# A fitted model's guesses for possibly hypothetical materials (not simulated directly)

Crystal  Symmetry  System  Method  Remark  Result
Cu2MnSnS4  #121  (102) slab, from the bulk band edges  ML-r2SCAN  -  electron affinity (EA) 4.92 eV
AuSbTe3  #166  -  ML-r2SCAN  -  interband ε_2 at 2 eV 24.8
Sb2Gd2O7  #8  -  ML-r2SCAN  -  average LO phonon energy 53.6 meV
Zn2C2I  #2  -  ML-HSE06  -  bandgap calculated with spin–orbit coupling (SOC) 0.73 eV
La5Mg3Bi8Te2S3  #166  -  ML-r2SCAN+rVV10  -  largest principal value of ω_p 3.84 eV
Na2CN2  I4/mmm  Rh on Na's site, in the growth that favours it most  ML-r2SCAN with HSE06 band edges  further charges may be stable  formation energy (charge -1, Fermi level at VBM) 6.20 eV
Zn4Cu8Hg3GeSe16  I-42m  -  ML-r2SCAN  -  interband ε_2 at 1 eV 6.2
Ni12CuSn3  P4/mmm  -  ML-r2SCAN  probably metallic, and in good metals electrons carry most of the heat  minimum lattice thermal conductivity 1.19 W/m-K
Sr2Ir3CoSi4  P-4m2  -  ML-r2SCAN  -  reflectivity at 550 nm 53.1 %
Ba3Mg3NiAg2F21  #172  -  ML-r2SCAN+U and HSE06  -  reflectance R (hν < E_g) 0.070
AgIrTeO6  #163  -  ML-r2SCAN  -  largest sphere-integrated spin magnetisation 0.65 μB
LaCoIn2  Cmcm  -  ML-r2SCAN  -  lowest-energy plasmon 12.4 eV
CsSr2TlCl6  #62  -  ML-r2SCAN  -  estimated direct band gap 5.02 eV
Zr2Zn3Al  #194  -  ML-r2SCAN  -  stiffness coefficient c33 215 GPa
Al0.6875Ga0.3125N/In0.0625Al0.8125Ga0.125N heterojunction on a (0001) GaN substrate  -  -  ML-HSE06 with spin–orbit coupling  -  estimated energy gap of the first layer 4.38 eV
CaLaMgAl  #1  -  ML-r2SCAN  -  plasmonic figure of merit −ε′/ε″ at 633 nm 0.29
Ca3GeSe3S  #99  -  ML-r2SCAN+rVV10  -  vibrational free energy F_vib at T = 1000 K -413 meV atom⁻¹
TlDySe2  #166  -  ML-r2SCAN+rVV10  -  vibrational free energy F_vib at T = 600 K -241 meV atom⁻¹
Y2CdZrO6  #14  -  ML-r2SCAN  -  bandgap calculated with spin–orbit coupling (SOC) 4.00 eV
In3AlSe4  #186  -  ML-r2SCAN+rVV10  -  stiffness coefficient c44 6.6 GPa
Cu3Au(111) on NiSi2(111) (fluorite structure)  -  -  ML-r2SCAN+rVV10  -  interfacial distance 1.89 Å
BaSrSnPbO4  #12  at a temperature of 300 K  ML-r2SCAN  -  median mean free path (MFP) of heat-conducting phonons 16.0 nm
SnHf2O5  #84  -  ML-r2SCAN  -  Fröhlich polaron coupling constant for holes 3.3
HfPd9P2  #123  -  ML-r2SCAN  -  reflectivity at 450 nm 54.3 %
GaPbGeO6  #102  -  ML-r2SCAN+U  -  vibrational free energy F_vib at T = 1000 K -216 meV atom⁻¹
K6Li3Nb3Se7S2  #194  -  ML-r2SCAN  -  index of refraction 2.41
K2YbBe2F8  #166  -  ML-r2SCAN  -  estimated smallest direct gap including spin–orbit coupling (SOC) 0.38 eV
Sm3Al9O4F2  #59  -  ML-r2SCAN  -  worst-axis resistivity scaling figure of merit ρ_0 × λ 257 ×10⁻¹⁶ Ω m²
K2ZrGe2O7  #15  -  ML-r2SCAN  -  zero-point energy 64.6 meV atom⁻¹
CdInGaAs4  Pmmm  -  ML-r2SCAN shifted to the HSE06 gap  -  ideal solar cell efficiency for a 0.5 μm thick absorber with direct absorption only 19.8 %
EuAg2Sn2  #139  -  ML-r2SCAN  -  volume scaling exponent of the magnetic moment -0.03
Sr2TaAs3  #63  -  ML-r2SCAN+rVV10  -  interband ε_2 at 5 eV 8.42